Neural-network predictions for known or invented materials

orthorhombic MnCo<sub>5</sub>Sc<sub>2</sub>B<sub>2</sub> in Cmmm by ML-r2SCAN => predicted E<sub>g</sub> 0.00 eV
rhombohedral Ga<sub>3</sub>In<sub>2</sub>O<sub>6</sub>N in R3m by ML-r2SCAN => predicted E<sub>g</sub> 1.56 eV
tetragonal PaCaNa<sub>2</sub>F<sub>8</sub> in I-4m2 by ML-r2SCAN => predicted E<sub>g</sub> 1.11 eV
PrV2Sn2 in Fddd by ML-r2SCAN (remark: 4f levels left out) => predicted E<sub>g</sub> 0.00 eV
tetragonal BiLaHf in P4/nmm by ML-r²SCAN+rVV10 => predicted E<sub>g</sub> 0.00 eV
AlPaBr8 in Pm by ML-r2SCAN => predicted E<sub>g</sub> 2.05 eV
cubic Au<sub>2</sub>Y in Fd-3m by ML-r2SCAN => predicted E<sub>g</sub> 0.00 eV
Ca3AlAs3 in Cmce by ML-r²SCAN+rVV10 => predicted E<sub>g</sub> 1.28 eV